Surrogate-model predictions

ferroelectric orthorhombic HfO₂, interstitial Ni adjacent to Hf-site Sc; ML-predicted HSE06; binding energy of the complex (Sc(Hf)⁻ + Niᵢ⁴⁺ -> (Sc(Hf)-Niᵢ)³⁺, energy released on pairing) 1.34 eV
h-BN in P6₃/mmc, interstitial Li adjacent to interstitial Be; ML-predicted HSE06; binding energy of the complex (neutral pair from neutral constituents, energy released on pairing) 0.98 eV
m-O₂Zr, interstitial C adjacent to Zr-site Ni; surrogate HSE06 (remark: shallow levels aren't counted); (2+/0) defect level above the top of the valence band 3.21 eV
bixbyite In₂O₃, O-site Te adjacent to O-site F; ML-HSE06; binding energy of the complex (F(O)⁺ + Te(O)⁶⁺ -> (F(O)-Te(O))⁷⁺, energy released on pairing) -1.37 eV
ZnO in P63mc, Cr migration by the interstitial mechanism, wurtzite, charge +2; estimated HSE06; migration barrier 0.89 eV
A-type La₂O₃, La-site W adjacent to La-site Sr; surrogate HSE06; binding energy of the complex (Sr(La)⁻ + W(La)⁻ -> (Sr(La)-W(La))²⁻, energy released on pairing) 0.04 eV
alpha-Al₂O₃ in R3̄c, O-site Se adjacent to Al-site Ga; estimated HSE06 (remark: shallow levels aren't counted); (0/2-) defect level above the top of the valence band 7.23 eV
quartz (O₂Si) in P3₂21, interstitial Si adjacent to O-site F; surrogate HSE06; binding energy of the complex (F(O)⁻ + Siᵢ⁰ -> (F(O)-Siᵢ)⁻, energy released on pairing) 1.94 eV
zinc-blende GeSi, interstitial Mn adjacent to Si-site As, atomically ordered alloy; ML-predicted HSE06; binding energy of the complex (As(Si)⁺ + Mnᵢ⁰ + e⁻ -> (As(Si)-Mnᵢ)⁰, energy released on pairing) 0.34 eV
4H-CSi in P6₃mc, Si-site N adjacent to C-site Ba; ML-predicted HSE06; binding energy of the complex (neutral pair from neutral constituents, energy released on pairing) 3.55 eV
zinc-blende GaP, Mo interstitial migration, 4+ charge state; ML-predicted r²SCAN; migration barrier 1.87 eV
HfSiO4 in I41/amd, Mn migration by the interstitial mechanism, zircon-type, charge +2; estimated r²SCAN; migration barrier 0.43 eV
tetragonal SrTiO3 in I4/mcm, Ga on O's site next to interstitial H; ML-HSE06; binding energy of the complex (Fermi energy at the conduction band edge, energy released on pairing) 0.3 eV
beta-N₄Si₃ in P6₃/m, Si-site Sn adjacent to N-site S; ML-HSE06; binding energy of the complex (Fermi energy at the valence band edge, energy released on pairing) 0.06 eV
wurtzite GaN in P63mc, Na on Ga's site next to Si on Ga's site; ML-predicted HSE06 (remark: shallow levels aren't counted); (0/-) defect level above the top of the valence band 0.8 eV
rutile TiO2 in P42/mnm, La on Ti's site next to Si on O's site; ML-HSE06; binding energy of the complex (La(Ti)⁻ + Si(O)²⁺ -> (La(Ti)-Si(O))⁺, energy released on pairing) 0.48 eV
zinc-blende AsGa, Ga-site Cu adjacent to Ga-site Cd; ML-HSE06; binding energy of the complex (Cd(Ga)⁻ + Cu(Ga)⁰ -> (Cd(Ga)-Cu(Ga))⁻, energy released on pairing) 0.07 eV
garnet Al₅O₁₂Y₃, Cu interstitial migration, neutral charge state; surrogate r²SCAN; migration barrier 0.31 eV
bulk 2H-MoS₂, vanadium interstitial migration, 1+ charge state; estimated r²SCAN; migration barrier 1.17 eV
ordered ferroelectric HfO₄Zr, Si interstitial migration, neutral charge state; ML-estimated r²SCAN; migration barrier 1.29 eV
diamond cubic Si in Fd3̄m, interstitial Mn adjacent to a substitutional Sb impurity; ML-HSE06 (remark: shallow levels aren't counted); (2+/+) defect level above the top of the valence band 0.66 eV
diamond-cubic Ge, H–vacancy pair moving on the Ge sublattice, 1+ charge state; ML-estimated HSE06; migration barrier 1.31 eV
rhombohedral FOY, Ta–vacancy pair moving on the Y sublattice, 2- charge state; estimated r²SCAN; migration barrier 3.35 eV